Surrogate-model predictions for known or invented materials:

According to ML-r2SCAN+rVV10 shifted to the HSE06 gap, rhombohedral C15H24Cl2GaP24O8 (R3, no. 146) has a limiting efficiency of a 0.5-micrometre-thick solar cell based on the direct absorption spectrum of 4.7 %.

According to ML-DFT-r2SCAN, SrPt3Al2 (Cmmm) has a bulk modulus of 140 GPa.